Calculated results with some random noise added

Within approximate HSE06, the Si_Ge-V_Ge pair in rutile GeO2 (P42/mnm) (remark: the host may rearrange around Si_Ge–v_Ge(0); Si_Ge–v_Ge can rearrange into a lower defect) is found to have an energy of the 0/-2 transition above the valence band top of 1.98 eV.

Within approximate HSE06, the V_C defect immediately neighbouring a vacancy on the Si sublattice in 3C-SiC (F-43m) is found to have a ε(0/-1) − E_V of 2.53 eV.

Within approximate HSE06, one W atom in place of a host Hf atom paired with a single C atom replacing O at nearest-neighbour distance in baddeleyite-type HfO2 (remark: C_O–W_Hf(+5) has rearranged away from the named sites; the host may rearrange around C_O–W_Hf(+4); C_O–W_Hf can rearrange into a lower defect) is found to have a (+5/+4) level measured from the valence band maximum of 2.23 eV.

C on O's site next to S on O's site in β-Ga2O3 was studied in approximate HSE06 (remark: C_O–S_O(+4) may not be converged; the host may rearrange around C_O–S_O(+4)), where its +4/+2 level, VBM-referenced equals 1.54 eV.

Within approximate HSE06, the 0 state of Ar in interstitial configuration in LaAlO3 (rhombohedral) is found to have a diffusion barrier (in all three dimensions) of 0.93 eV.

Within approximate HSE06, Si occupying one Hf site next to Al substituting for Si in hafnon, HfSiO4 (remark: Al_Si–Si_Hf(+1) can rearrange into a lower defect; Al_Si–Si_Hf can rearrange into a lower defect; the host may rearrange around Al_Si–Si_Hf(+1)) is found to have a ε(+1/0) − E_V of 0.35 eV.

Within approximate HSE06, one Fe atom in place of a host Ga atom and a single N vacancy side by side in hexagonal GaN is found to have an energy of the +2/+1 transition above the valence band top of 1.13 eV.

The first-neighbour pair formed by substitutional Sn on the In site and P at a site normally held by In in zinc-blende InP was studied in approximate HSE06, where its complex binding energy, P_In(0) + Sn_In(+1) → P_In–Sn_In(+1) equals 0.09 eV.

A single C atom replacing Si directly beside a single S atom replacing O in α-quartz SiO2 was studied in approximate HSE06 (remark: C_Si–S_O can rearrange into a lower defect; the host may rearrange around C_Si–S_O(+2)), where its energy released by the reaction C_Si(+1) + S_O(+1) → C_Si–S_O(+2) equals 1.81 eV.

An empty Sc lattice site as a nearest neighbour of H at an interstitial site in bixbyite Sc2O3 was studied in approximate HSE06 (remark: the host may rearrange around v_Sc–H_i(+2); the host may rearrange around v_Sc–H_i(+1)), where its transition level above valence band (+2/+1) equals 0.59 eV.

Within approximate HSE06, a nearest-neighbor pair of a Ni interstitial and a P atom occupying a Si site in silicon is found to have a binding energy for all-neutral constituents of -0.22 eV.

The Hf_In-V_In complex in bixbyite In2O3 was studied in approximate HSE06 (remark: Hf_In–v_In(+2) can rearrange into a lower defect; the host may rearrange around Hf_In–v_In(+2); the host may rearrange around v_In(+1)), where its stabilization energy of the pair in Hf_In(+1) + v_In(+1) → Hf_In–v_In(+2) equals 0.39 eV.

Within approximate HSE06, the nearest-neighbour pair of a vacancy left by a missing Ca atom and an interstitial F atom in fluorite CaF2 (remark: the host may rearrange around v_Ca–F_i(+1)) is found to have a thermodynamic charge transition level (+1/0) from the valence band of 1.16 eV.

Within approximate r2SCAN, Co_int(+1) in GaAs (zinc-blende, unpaired electrons: 2) (remark: The search reached its limit of time before it had tried every likely hop, so a lower path is likelier than usual) is found to have a migration barrier (in all three dimensions) of 0.71 eV.

Within approximate HSE06, Hf replacing an Al atom next to a vacant Al site in α-Al2O3 (remark: v_Al can rearrange into a lower defect) is found to have a binding energy for Hf_Al(+1) + v_Al(-3) → Hf_Al–v_Al(-2) of 1.97 eV.

Within approximate HSE06, a nearest-neighbor pair of an Al vacancy and substitutional Hf on the Al sublattice in wurtzite AlN is found to have a transition level above valence band (-1/-2) of 2.08 eV.

Within approximate HSE06, Zn-site Cu with an adjacent Zn vacancy in charge state -3 in zinc-blende ZnSe (remark: The guest and the vacancy have formal charges of one sign, so they may repel, and be kept together only by the definition) is found to have a rate-limiting migration barrier (in all three dimensions) of 1.37 eV.

The C_N-S_N pair in cubic BN was studied in approximate HSE06, where its thermodynamic +1/0 level above the valence band equals 0.93 eV.

The As interstitial in charge state +5 in LiTaO3 (R3c) (rhombohedral) was studied in approximate HSE06 (remark: The lowest form's or the saddle's largest moves, in the smaller cell and then in HSE06, add up to over 0.8 Å, so HSE06's value is less sure), where its energy barrier for diffusion (excluding formation) (in all three dimensions) equals 2.96 eV.

A complex of zirconium in place of one yttrium atom and an extra, interstitial hydrogen atom in bixbyite Y2O3 was studied in approximate HSE06, where its neutral binding energy equals 3.74 eV.

Within approximate HSE06, the nearest-neighbour configuration of the N-on-C substitution and substitutional N on the C site in C (Fd-3m) is found to have a binding energy (positive if they attract) (N_C(0) + N_C(+1) → N_C–N_C(+1)) of 1.52 eV.

Within approximate HSE06, a N_O substitution next to Sr substituting for Hf in HfZrO4 (Pc) (an ordered alloy) (remark: the host may rearrange around N_O–Sr_Hf(+3)) is found to have a +3/+2 ionization level above the VBM of 0.69 eV.

Within approximate HSE06, a Ta_W substitution paired with a missing tungsten atom in 2H-WSe2 is found to have a binding energy for all-neutral constituents of 0.2 eV.

Within approximate HSE06, the H_i defect as a nearest neighbour of the C-on-O substitution in monoclinic ZrO2 (P21/c) is found to have a E_B (neutral) of 2.74 eV.

Within approximate HSE06, a vacant Si site directly beside a vacancy left by a missing Ge atom in SiGe, ordered as zinc blende (the real alloy is random) (remark: v_Ge–v_Si can rearrange into a lower defect) is found to have a ε(-2/-3) − E_V of 1.18 eV.

Within approximate HSE06, substitutional Se on the S site adjacent to one C atom in place of a host S atom in 2H-MoS2 (P63/mmc) (remark: C_S–Se_S(-2) has its parts in two layers) is found to have a binding energy (attraction positive) for C_S(-2) + Se_S(0) → C_S–Se_S(-2) of 0.07 eV.

The 1NN complex of Al occupying one Ti site with substitutional Ga on the Ti site in rutile TiO2 was studied in approximate HSE06 (remark: sensitive to the host's soft mode), where its ε(0/-2) − E_V equals 0.53 eV.

The nearest-neighbour pair of Sn substituting for Ga and Al occupying one Zn site in InGaZnO4 (P2/m) (an ordered alloy) was studied in approximate HSE06, where its binding energy (positive if they attract) (between neutral defects) equals -0.28 eV.

Within approximate HSE06, the 1NN complex of an empty O lattice site with the O vacancy in wurtzite ZnO (P63mc) (remark: v_O–v_O(+4) may not be converged) is found to have a +4/+2 level, VBM-referenced of 1.06 eV.

Mg on Si's site next to interstitial O in β-Si3N4 was studied in approximate HSE06 (remark: Mg_Si–O_i can rearrange into a lower defect), where its stabilization energy of the pair in Mg_Si(-1) + O_i(0) → Mg_Si–O_i(-1) equals 1.21 eV.

A complex of C replacing an As atom and a vacant Al site in zinc-blende AlAs was studied in approximate HSE06 (remark: C_As–v_Al(0) can rearrange into a lower defect; C_As–v_Al can rearrange into a lower defect), where its 0/-1 thermodynamic level (from VBM) equals 0.32 eV.

Substitutional Sb on the Sn site and one Sb atom in place of a host Sn atom on neighbouring sites in rutile SnO2 (P42/mnm) was studied in approximate HSE06, where its binding energy (positive if they attract) (between neutral defects) equals -0.26 eV.